formula  space group  method  remark  result
a-Se0.57Ge0.23Si0.11Sb0.09  -  ML-r2SCAN+D3  a learned potential made the glass  form. energy -0.22 eV atom⁻¹
Ca2SbTe2  P4/mbm  ML-r2SCAN+rVV10  -  ħω_p 3.80 eV